Neural-network predictions

ML-r²SCAN gives rhombohedral AuNi$_3$S$_4$ in R$\bar{3}$m a largest atomic magnetic moment of 0.9 Bohr magnetons. ML-r²SCAN+rVV10 gives triclinic C$_{19}$H$_{15}$FN$_2$S in P$\bar{1}$ an electron density-of-states effective mass of 6 mₑ. ML-r²SCAN predicts that monoclinic N$_5$Ta$_6$ in C2/m has a ρ × λ (worst axis) of 18 ×10⁻¹⁶ Ω m². ML-r²SCAN+rVV10 gives Ba2GdScTa2Te10 in I4mm an A$_U$ of 0.7.